## Ti5Ni12SnSb6 [Fmm2]
ML-r²SCAN results
ω$_{p}$: 1.86 eV

## Ba2GdO4 [I4/mmm]
ML-r²SCAN results
modulus of elasticity in shear: 41.4 GPa

## Ca2Ag3Sn2 [C2/m]
ML-r²SCAN results
ω$_{p}$: 3.98 eV

## Na$_{3}$CaOF$_{3}$ [No. 221]
ML-HSE06 results
ε$_{∞}$: 2.16

## V$_{2}$Se$_{5}$ (20$\bar{1}$) [No. 15], from the bulk band edges
ML-r²SCAN results
valence band maximum below the vacuum level: 5.29 eV

## Be$_{2}$FeS$_{3}$ [No. 62]
ML-r2SCAN+rVV10 results
compression modulus: 85 GPa

## bilayer CuSe
ML-r2SCAN+rVV10 results
remark: this method failed a lab check
work of separation: 0.374 J/m2

## a-Y$_{0.7}$Zr$_{0.3}$O$_{1.65}$/4H-SiC interface
ML-r2SCAN with hybrid band edges results
remark: a learned potential made the glass; this method failed a lab check
CBO (barrier for electrons): 0.16 eV

## Co$_{0.56}$Al$_{0.33}$Hf$_{0.06}$B$_{0.05}$ glass
ML-r²SCAN results
remark: a learned potential made the glass; the modulus is about 15% above a fully relaxed glass's
E: 153 GPa

## amorphous As43Pb8Se49
ML-r2SCAN+D3 results
remark: a learned potential made the glass
estimated energy gap excluding band tails: 1.54 eV

## BaAu$_{2}$SiS$_{4}$ [No. 89], Au_S–S_Au double antisite, charge: 0
ML-r2SCAN+rVV10 results
site-exchange energy for two neighboring atoms: 2.60 eV

## amorphous TeTaO$_{x}$N$_{y}$ (Te:Ta = 74:26, O:N = 64:36)
an ML model of a learned potential results
mass density: 5.39 g/cc

## AuAsSnSe$_{3}$ [No. 47]
ML-r²SCAN results
remark: without LO-TO splitting
highest-frequency Γ mode without LO–TO splitting: 208 cm^-1

## Nb2B2Mo2Pd4C3 [R-3m]
ML-r²SCAN results
remark: without LO-TO splitting
highest-frequency Γ mode without LO–TO splitting: 843 cm^-1

## K$_{2}$Nd$_{2}$Cu$_{2}$PtO$_{6}$ [No. 65]
ML-r²SCAN results
ε$_{∞}$: 5.47

## BaMnV$_{2}$O$_{8}$ [No. 12]
ML-HSE06 results
ε$_{∞}$: 4.07

## OsPb on top of a-ZrO$_{2}$
ML-r²SCAN results
remark: a learned potential made the glass
unrelaxed interfacial separation energy per unit area: 0.21 J/m2

## barium metaantimonate [No. 162], substitutional gadolinium on the barium site, growth conditions giving the lowest defect formation energy
ML-r2SCAN with HSE06 band edges results
remark: further charges may be stable
formation energy (E$_{F}$ = E$_{g}$/2): 0.08 eV

## Y$_{4}$N$_{2}$S$_{3}$ [No. 12]
ML-r²SCAN results
formation energy: -2.23 eV/atom

## F-43m AlP(110) on R3m InSe(0001)
ML-r2SCAN+rVV10 results
remark: this method failed a lab check
work of separation: 0.22 J/m2

## Ba2CoSi2O7 [C2/c]
ML-r2SCAN+U+rVV10 results
estimated bandgap energy: 3.76 eV

## HfB$_{2}$(10$\bar{1}$1)/RbLuS$_{2}$(0001) interface
ML-r2SCAN+rVV10 with HSE06 band edges results
remark: this method failed a lab check
n-type barrier height: 2.99 eV

## vanadium trifluoride [No. 225], fluorine vacancy diffusion, path: the easiest
ML-r2SCAN on a learned potential's paths results
E$_{m}$: 0.44 eV

## Mn$_{3}$Co$_{2}$Te (170) [No. 63]
an ML model of the study of adsorption in HSE06+D4 (starting from r2SCAN's structures) results
HSE06-D4 E$_{ad}$ of H: -0.79 eV

## Cs$_{10}$Ce$_{4}$P$_{3}$S$_{25}$ [No. 72], sulfur vacancy
ML-r2SCAN+rVV10 with HSE06 band edges results
remark: further charges may be stable
(+/0) charge transition level above the VBM: 0.39 eV

## Ca$_{5}$LaIn$_{3}$ [No. 44]
ML-r²SCAN results
modulus of elasticity in shear: 18.4 GPa

## amorphous Ga$_{0.57}$Ti$_{0.06}$Se$_{0.37}$
ML-r2SCAN+D3 results
remark: a learned potential made the glass
E$_{form}$: -0.53 eV/atom

## ML SnS$_{2}$ supported on PdBi$_{2}$
ML-r2SCAN+rVV10 with HSE06 band edges results
remark: this method failed a lab check
n-type barrier height: 0.17 eV

## film of Ta(110) on zircon-type HfSiO$_{4}$(101)
ML-r2SCAN+rVV10 with HSE06 band edges results
n-type barrier height: 2.74 eV

## Fm-3m Co(110) on Pna21 ZnCl2(010)
ML-r2SCAN+rVV10 results
remark: this method failed a lab check
work of separation: 1.19 J/m2

## amorphous ZrSiAlO$_{x}$N$_{y}$ (Zr:Si:Al = 50:29:21, O:N = 50:50)
ML-r2SCAN+rVV10 results
remark: a learned potential made the glass
mass density: 4.45 g/cc

## ScCuGa$_{2}$ [No. 63], Ga_Sc–Sc_Ga double antisite, charge: 0
ML-r²SCAN results
site-exchange energy for two neighboring atoms: 2.14 eV